Machine-learning estimates (not first-principles results).

We ran ML-r2SCAN on Ca4AuC2S (space group P-6m2) and found that its reflectance at a wavelength of 650 nm is 27.7 %.

We ran ML-r2SCAN on Sc2RhGeSi (space group C2/m) and found that its reflectance at a wavelength of 650 nm is 47.2 %.

We ran ML-r2SCAN on PdAsTe (space group Pmn21) and found that its reflectance at a wavelength of 650 nm is 51.9 %.

When Ba2KIrO6 (space group Fm-3m) is calculated with ML-r2SCAN, the reflectance at a wavelength of 650 nm is 27.5 %.

When La3InGa10 (space group Pmmm) is calculated with ML-r2SCAN, the reflectance at a wavelength of 650 nm is 63.6 %.

When SrPtIn11 (space group Pmma) is calculated with ML-r2SCAN, the reflectance at a wavelength of 650 nm is 78.2 %.

We ran ML-r2SCAN on Dy4MgAl12 (space group Im-3m) and found that its reflectance at a wavelength of 650 nm is 63.1 %.

We ran ML-r2SCAN on Sr2IrB10 (space group Pbam) and found that its reflectance at a wavelength of 650 nm is 35.6 %.

When La3Ag (space group P4/mmm) is calculated with ML-r2SCAN, the reflectance at a wavelength of 650 nm is 67.7 %.

When Ba4GaSb4 (space group Cmmm) is calculated with ML-r2SCAN+rVV10, the reflectance at a wavelength of 650 nm is 32.5 %.

We ran ML-r2SCAN on RhIrGaAl (space group F-43m) and found that its reflectance at a wavelength of 650 nm is 47.2 %.

When Be6Cd3Si3Ge2B4 (space group R-3m) is calculated with ML-r2SCAN, the reflectance at a wavelength of 650 nm is 59.9 %.

We ran ML-r2SCAN on CaMg8ScIn15Cu15 (space group Cmm2) and found that its reflectance at a wavelength of 650 nm is 73.1 %.

When La2MgPd2 (space group C2/c) is calculated with ML-r2SCAN, the reflectance at a wavelength of 650 nm is 61.2 %.

When MgMo6RhSe2N8 (space group Pm) is calculated with ML-r2SCAN, the reflectance at a wavelength of 650 nm is 40.0 %.

When Sm2B3Br (space group P-6m2) is calculated with ML-r2SCAN, the reflectance at a wavelength of 650 nm is 37.9 %.

When TbPd2Ga (space group Pnma) is calculated with ML-r2SCAN, the reflectance at a wavelength of 650 nm is 54.4 %.

When Mg2ZnSb2 (space group Ibam) is calculated with ML-r2SCAN, the reflectance at a wavelength of 650 nm is 46.2 %.

When YTaRu2 (space group Fm-3m) is calculated with ML-r2SCAN, the reflectance at a wavelength of 650 nm is 53.0 %.

We ran ML-r2SCAN on LaIrZn2 (space group Cmcm) and found that its reflectance at a wavelength of 650 nm is 54.6 %.

We ran ML-r2SCAN+rVV10 on Sc2ZrN3 (space group P2/m) and found that its reflectance at a wavelength of 650 nm is 31.2 %.

When Ga2CaRh4Sn3 (space group P-4m2) is calculated with ML-r2SCAN, the reflectance at a wavelength of 650 nm is 53.4 %.

When La2NbAl7 (space group I41md) is calculated with ML-r2SCAN, the reflectance at a wavelength of 650 nm is 58.0 %.

When Ba12Ca3LaAu4 (space group Pmm2) is calculated with ML-r2SCAN, the reflectance at a wavelength of 650 nm is 61.9 %.

We ran ML-r2SCAN on Ni3Pd2 (space group Immm) and found that its reflectance at a wavelength of 650 nm is 72.4 %.

We ran ML-r2SCAN+rVV10 on SrSnTe (space group I4/mmm) and found that its reflectance at a wavelength of 650 nm is 51.1 %.

We ran ML-r2SCAN on La3Ru4Ga4 (space group I-43m) and found that its reflectance at a wavelength of 650 nm is 50.4 %.

We ran ML-r2SCAN on BaCu4Ge2 (space group Cmmm) and found that its reflectance at a wavelength of 650 nm is 52.1 %.

We ran ML-r2SCAN on NiAuSi (space group P4/nmm) and found that its reflectance at a wavelength of 650 nm is 54.9 %.

We ran ML-r2SCAN on BaSb5 (space group R-3) and found that its reflectance at a wavelength of 650 nm is 56.3 %.

When Sc2Zn3Ga4Al (space group P-4m2) is calculated with ML-r2SCAN, the reflectance at a wavelength of 650 nm is 59.2 %.

We ran ML-r2SCAN on La2VFe3Si4 (space group P-4m2) and found that its reflectance at a wavelength of 650 nm is 49.4 %.